# Surrogate-model predictions for known or invented materials

- film of BaOs on a-Al2O3: ML-r²SCAN (remark: a learned potential made the glass) rigid work of separation 1.80 J m⁻²
- film of crystalline HfTiN2 on a-ZrO2: ML-r²SCAN (remark: a learned potential made the glass) rigid work of separation 2.58 J m⁻²
- film of BiNi on a-SiO2: ML-r²SCAN (remark: a learned potential made the glass) rigid work of separation 0.04 J m⁻²
- film of OsTa on a-ZrO2: ML-r²SCAN (remark: a learned potential made the glass) rigid work of separation 3.67 J m⁻²
- film of largely disordered Cd3Ca on a-Al2O3, with 4.5 interfacial O atoms per nm²: ML-r²SCAN (remark: a learned potential made the glass) rigid work of separation 2.86 J m⁻²
- Al3Mo on amorphous Al2O3: ML-r²SCAN (remark: a learned potential made the glass) rigid work of separation 1.39 J m⁻²
- film of crystalline Ta3Pt on a-Al2O3, with 2 interfacial O atoms per nm²: ML-r²SCAN (remark: a learned potential made the glass) rigid work of separation 2.95 J m⁻²
- Pt3Ni on amorphous ZrO2: ML-r²SCAN (remark: a learned potential made the glass) rigid work of separation 1.71 J m⁻²